BaNF₅ (P1̄, #2) | ML-r²SCAN shifted to the HSE06 gap | direct absorption edge (α = 1 μm⁻¹): 6.0 eV
BaH₂C₇NO₄ (C2/c, #15) | ML-r²SCAN+rVV10 shifted to the HSE06 gap | direct absorption edge (α = 1 μm⁻¹): 3.7 eV
Hf₄H₁₄MoN₂O₄ (P1̄, #2) | ML-r²SCAN+rVV10 shifted to the HSE06 gap | direct absorption edge (α = 1 μm⁻¹): 1.7 eV
MgCa₄O₅ (I4/m, #87) | ML-r²SCAN+U shifted to the HSE06 gap | direct absorption edge (α = 1 μm⁻¹): 6.0 eV
NiFeCa₄Sr₂O₈ (Pmmm, #47) | ML-r²SCAN+U shifted to the HSE06 gap | direct absorption edge (α = 1 μm⁻¹): 3.2 eV
Ca₂PBr (R3̄m, #166) | ML-r²SCAN+rVV10 shifted to the HSE06 gap | direct absorption edge (α = 1 μm⁻¹): 2.6 eV
Cs₂Ba₂C₃O₉ (I2₁3, #199) | ML-r²SCAN shifted to the HSE06 gap | direct absorption edge (α = 1 μm⁻¹): 6.7 eV
TlMg₅Te₃Se (R3, #146) | ML-r²SCAN+rVV10 shifted to the HSE06 gap | direct absorption edge (α = 1 μm⁻¹): 2.4 eV
C₅H₅N₉ (P1̄, #2) | ML-r²SCAN+rVV10 shifted to the HSE06 gap | direct absorption edge (α = 1 μm⁻¹): 3.7 eV
Ge₂MnTe₂F₂ (P4̄m2, #115) | ML-r²SCAN+rVV10 shifted to the HSE06 gap | direct absorption edge (α = 1 μm⁻¹): 1.5 eV
ordered K₁.₅Na₀.₅OsO₄ (P3̄m1, #164) | ML-r²SCAN shifted to the HSE06 gap | direct absorption edge (α = 1 μm⁻¹): 2.4 eV
NaRbSeF₆ (P312, #149) | ML-r²SCAN shifted to the HSE06 gap | direct absorption edge (α = 1 μm⁻¹): 5.8 eV
SrMgCu(PO4)2 (P-1) | ML-r²SCAN shifted to the HSE06 gap | direct absorption edge (α = 1 μm⁻¹): 4.3 eV
Ti₂BeCa₂O₇ (P2₁/c, #14) | ML-r²SCAN shifted to the HSE06 gap | direct absorption edge (α = 1 μm⁻¹): 4.5 eV
ordered AgAlTe₁.₅Se₀.₅ (Imma, #74) | ML-r²SCAN+rVV10 shifted to the HSE06 gap | direct absorption edge (α = 1 μm⁻¹): 2.2 eV
Hf4H6LiF3O6 (P-1) | ML-r²SCAN+rVV10 shifted to the HSE06 gap | direct absorption edge (α = 1 μm⁻¹): 4.6 eV
ordered Ba₂NI₀.₅Cl₀.₅ (R3̄m, #166) | ML-r²SCAN+rVV10 shifted to the HSE06 gap | direct absorption edge (α = 1 μm⁻¹): 2.3 eV
PbInYBr₆ (R3, #146) | ML-r²SCAN+rVV10 shifted to the HSE06 gap | direct absorption edge (α = 1 μm⁻¹): 3.8 eV
W₂HgSmO₈ (P1̄, #2) | ML-r²SCAN shifted to the HSE06 gap | direct absorption edge (α = 1 μm⁻¹): 3.9 eV
ScTlO₃ (Pnma, #62) | ML-r²SCAN shifted to the HSE06 gap | direct absorption edge (α = 1 μm⁻¹): 2.9 eV
SrCa₅Br₁₂ (C2/m, #12) | ML-r²SCAN+rVV10 shifted to the HSE06 gap | direct absorption edge (α = 1 μm⁻¹): 5.9 eV
CaAl6Te10 (P321) | ML-r²SCAN+rVV10 shifted to the HSE06 gap | direct absorption edge (α = 1 μm⁻¹): 2.7 eV
ordered Rb₁.₅K₀.₅NpTe₃ (C2/m, #12) | ML-r²SCAN+rVV10 shifted to the HSE06 gap | direct absorption edge (α = 1 μm⁻¹): 1.5 eV
HgK₂I₃Br (Ama2, #40) | ML-r²SCAN shifted to the HSE06 gap with spin–orbit coupling | direct absorption edge (α = 1 μm⁻¹): 2.9 eV